Machine-learning estimates, not calculations

At the estimated HSE06 level, substitutional Mg on the Hf site paired with substitutional Sn on the Hf site in HfO₂ (Pca2₁) shows an association energy (Mg_{Hf}[+1] + Sn_{Hf}[0] → (Mg_{Hf}-Sn_{Hf})[+1], positive if bound) of 0.43 eV.